Task: estimate the ML-DFT-HSE06 result for Zn6Sn2TeBr6O9 (Pccn).
Answer: estimated electronic band gap 3.5 eV

Q: What does ML-DFT-r2SCAN give for HfP2S6 (R3)?
A: The optical dielectric constant calculated with r2SCAN is 5.7.

Q: What does ML-DFT-r2SCAN give for glassy Hf0.49W0.34Nb0.17O2.42 (remark: a learned potential made the glass)?
A: The static dielectric constant is 14.

Task: estimate the ML-DFT-r2SCAN result for Ag2MgTiS4 (I-4) (at 300 K).
Answer: lattice thermal conductivity κl in the absence of isotopic disorder 0.7 W/mK

Task: estimate the ML-r²SCAN+rVV10 result for C9H12BIO5 (#2).
Answer: effective hole mass 6 m0

Q: What does ML-r²SCAN+rVV10 give for a stack of two CrSbS4 monolayers (remark: this method failed a lab check)?
A: The interfacial work of separation is 0.27 J/m2.

Task: estimate the ML-DFT-HSE06 result for the point defect Sc_i in LiAgSc2Se4 (#10) (remark: further charges may be stable).
Answer: transition level ε(+/0) measured from the VBM 1.5 eV

Q: What does ML-DFT-r2SCAN give for the neutral point defect V_N in Mg3CrN3 (#176) (N-rich limit)?
A: The defect formation energy is 2.7 eV.

Q: What does ML-HSE06+SOC give for InAlAs (In fraction 0.5)/Zn0.5Cd0.5S0.125Se0.625Te0.25 grown on InP(001) (remark: this method failed a lab check)?
A: The CBO (second layer − the first layer) is -0.2 eV.

Q: What does ML-DFT-HSE06 give for LaMg2VP3N (Cmce)?
A: The estimated electronic band gap is 0.9 eV.

Task: estimate the ML-DFT-HSE06 result for Ra3Li6Te2S4 (I4/mmm).
Answer: electronic dielectric constant 4.7

Task: estimate the ML model of a dielectric-dependent hybrid+SOC result for β-Al1.25In0.5Ga0.25O3/β-Al0.5In0.5GaO3 grown on β-Ga2O3(010) (remark: this method failed a lab check).
Answer: CBO (second layer − the first layer) -0.5 eV